Estimates from a network trained on simulations (not first-principles results)

ML-r2SCAN+rVV10 run on Mo(110)/monolayer SnS2 finished: unrelaxed work of separation = 7.72 J/m²
ML-r²SCAN run on LiBa2B5O10 [P21/m, #11] finished: bulk modulus = 76 GPa
ML-r²SCAN run on Zr3PdRu2Al3 [P-62m, #189] finished: resistivity at 300 K = 54 μΩ cm
ML-r2SCAN+rVV10 run on Co(10-10)/monolayer PtS2 finished: unrelaxed work of separation = 2.06 J/m²